Rough figures, taken from calculations and perturbed at random

1. alpha-quartz GeO2 in P3121, vacancy of Ge next to interstitial H: approximate HSE06 (remark: v_Ge–H_i(+1) can rearrange into a lower defect; v_Ge–H_i can rearrange into a lower defect; v_Ge can rearrange into a lower defect) binding energy Eb (V_Ge× + Hᵢ• -> (V_Ge-Hᵢ)•, positive = bound) 2.01 eV
2. GaN, S_N-V_N associate: approximate HSE06 binding energy Eb (neutral pair from neutral constituents, positive = bound) 1.21 eV
3. InGaZnO4 in P2/m, Li on Zn's site next to interstitial F, an ordered alloy: approximate HSE06 (remark: Li_Zn–F_i can rearrange into a lower defect; F_i can rearrange into a lower defect) binding energy Eb (Li_Zn′ + Fᵢ′ -> (Li_Zn-Fᵢ)′′, positive = bound) -0.12 eV
4. tetragonal SrTiO₃, Mg_Ti-Nb_Ti associate: approximate HSE06 (remark: sensitive to the host's soft mode; the perfect host can distort, which the reference lacks) binding energy Eb (Fermi level in the middle of the gap, positive = bound) 0.27 eV
5. monoclinic HfO₂ in P2₁/c, Sn_Hf-V_Hf associate: approximate HSE06 (remark: the host may rearrange around Sn_Hf–v_Hf(0); Sn_Hf–v_Hf can rearrange into a lower defect; v_Hf(+1) can rearrange into a lower defect; the host may rearrange around v_Hf(+1); a lower state of v_Hf(+1) may be missing) binding energy Eb (Fermi level at the host's own trapped hole's level, positive = bound) -1.72 eV
6. wurtzite ZnO in P63mc, Cu on Zn's site next to Na on Zn's site: approximate HSE06 (remark: a level of Na_Zn may be missing) binding energy Eb (Cu_Zn× + Na_Zn′ -> (Cu_Zn-Na_Zn)′, positive = bound) -0.17 eV
7. 3C-SiC in F4̄3m, Al_Si-B_Si associate: approximate HSE06 (remark: Al_Si(0) may not be converged) binding energy Eb (neutral pair from neutral constituents, positive = bound) -0.05 eV
8. C in Fd3̄m, Be_C-Sn_C associate: approximate HSE06 binding energy Eb (Be_C× + Sn_C× -> (Be_C-Sn_C)×, positive = bound) 5.22 eV
9. cassiterite (SnO₂), Ta_Sn-Zn_Sn associate: approximate HSE06 binding energy Eb (Ta_Sn• + Zn_Sn′′ -> (Ta_Sn-Zn_Sn)′, positive = bound) 1.18 eV
10. alpha-Al₂O₃ in R3̄c, C_Al-Ca_Al associate: approximate HSE06 (remark: C_Al–Ca_Al(-6) can rearrange into a lower defect; C_Al–Ca_Al(-6) has rearranged away from the named sites; the host may rearrange around C_Al–Ca_Al(-6); C_Al–Ca_Al(-6) may not be converged; the host may rearrange around C_Al(-3)) binding energy Eb (C_Al′′′ + Ca_Al′ + 2 e⁻ -> (C_Al-Ca_Al)′′′′′′, positive = bound) 0.42 eV
11. alpha-CaF₂, V_F-Hᵢ associate: approximate HSE06 binding energy Eb (Fermi level at the host's own trapped hole's level, positive = bound) -0.01 eV
12. Cu2O in Pn-3m, N on O's site next to N on O's site: approximate HSE06 binding energy Eb (Fermi level at the conduction band minimum, positive = bound) -0.72 eV
13. rutile (TiO₂), Mg_Ti-Hᵢ associate: approximate HSE06 (remark: sensitive to the host's soft mode; the host may rearrange around Mg_Ti–H_i(+2)) binding energy Eb (Mg_Ti× + Hᵢ• + h⁺ -> (Mg_Ti-Hᵢ)••, positive = bound) 0.59 eV
14. alpha-quartz SiO2 in P3221, C on O's site next to interstitial Na: approximate HSE06 (remark: C_O–Na_i(+2) may not be converged) binding energy Eb (C_O• + Naᵢ• -> (C_O-Naᵢ)••, positive = bound) -0.48 eV
15. sinoite (Si₂N₂O), V_Si-Hᵢ associate: approximate HSE06 (remark: the host may rearrange around v_Si(-2); v_Si can rearrange into a lower defect) binding energy Eb (Fermi level in the middle of the gap, positive = bound) 3.76 eV
16. 2H-WSe2 in P63/mmc, Cl on Se's site next to Re on W's site: approximate HSE06 (remark: the donor level of Re_W is probably too deep) binding energy Eb (Cl_Se× + Re_W× -> (Cl_Se-Re_W)×, positive = bound) 0.43 eV
17. beta-Si₃N₄, C_N-P_Si associate: approximate HSE06 binding energy Eb (C_N′ + P_Si• -> (C_N-P_Si)×, positive = bound) 1.49 eV
18. zinc-blende GaAs in F-43m, B on Ga's site next to O on As's site: approximate HSE06 binding energy Eb (B_Ga× + O_As• -> (B_Ga-O_As)•, positive = bound) -0.21 eV
19. beta-Ga₂O₃ in C2/m, Mg_Ga-Si_Ga associate: approximate HSE06 binding energy Eb (Fermi level at the conduction band minimum, positive = bound) 0.74 eV
20. Si, C_Si-Coᵢ associate: approximate HSE06 binding energy Eb (C_Si× + Coᵢ• -> (C_Si-Coᵢ)•, positive = bound) -0.34 eV
21. ZnSe, Cl_Se-Cl_Se associate: approximate HSE06 (remark: the host may rearrange around Cl_Se–Cl_Se(0)) binding energy Eb (neutral pair from neutral constituents, positive = bound) -0.21 eV
22. HfZrO₄ in Pc, C_O-Sr_Hf associate, chemically ordered alloy: approximate HSE06 (remark: the host may rearrange around C_O–Sr_Hf(+2); the host may rearrange around C_O(+4)) binding energy Eb (C_O•••• + Sr_Hf′′ -> (C_O-Sr_Hf)••, positive = bound) 1.48 eV
23. h-BN in P63/mmc, N on B's site next to Si on B's site: approximate HSE06 (remark: the host may rearrange around N_B–Si_B(0)) binding energy Eb (neutral pair from neutral constituents, positive = bound) 1.12 eV
24. MgO, Li_Mg-V_Mg associate: approximate HSE06 binding energy Eb (Li_Mg× + V_Mg× -> (Li_Mg-V_Mg)×, positive = bound) 1.55 eV
25. 2H-WS₂ in P6₃/mmc, Mo_W-O_S associate: approximate HSE06 binding energy Eb (Mo_W× + O_S× -> (Mo_W-O_S)×, positive = bound) -0.02 eV
26. AlN, B_Al-Ca_Al associate: approximate HSE06 binding energy Eb (neutral pair from neutral constituents, positive = bound) 1.01 eV
27. HfSiO₄ in I4₁/amd, F_O-F_O associate: approximate HSE06 (remark: F_O–F_O(0) has rearranged away from the named sites; the host may rearrange around F_O–F_O(0); the host may rearrange around F_O(-1)) binding energy Eb (F_O′ + F_O• -> (F_O-F_O)×, positive = bound) 1.11 eV
28. cubic In₂O₃, N_O-Zn_In associate: approximate HSE06 binding energy Eb (N_O•••• + Zn_In′ -> (N_O-Zn_In)•••, positive = bound) 2.42 eV
29. monoclinic ZrO₂ in P2₁/c, La_Zr-Fᵢ associate: approximate HSE06 (remark: La_Zr–F_i(+1) can rearrange into a lower defect; the host may rearrange around La_Zr–F_i(+1); a lower state of La_Zr–F_i(+1) may be missing; F_i(+1) can rearrange into a lower defect; F_i can rearrange into a lower defect) binding energy Eb (La_Zr× + Fᵢ• -> (La_Zr-Fᵢ)•, positive = bound) 2.27 eV
30. zircon-type ZrSiO₄, V_O-V_Si associate: approximate HSE06 (remark: v_O–v_Si can rearrange into a lower defect; v_Si can rearrange into a lower defect) binding energy Eb (V_O• + V_Si′′′′ -> (V_O-V_Si)′′′, positive = bound) 3.64 eV
31. zinc-blende SiGe, B_Si-Hᵢ associate, chemically ordered alloy: approximate HSE06 (remark: B_Si–H_i(0) can rearrange into a lower defect; B_Si(-1) can rearrange into a lower defect) binding energy Eb (B_Si′ + Hᵢ• -> (B_Si-Hᵢ)×, positive = bound) 1.14 eV
32. cubic BAs, Si_As-Si_B associate: approximate HSE06 binding energy Eb (Fermi level in the middle of the gap, positive = bound) 0.63 eV